Predictions of a model fitted to DFT for materials that may not exist.

formula, case, theory, IP [eV]
Ni2SiO4 olivine (100), from the bulk band edges, ML-DFT-HSE06, 6.32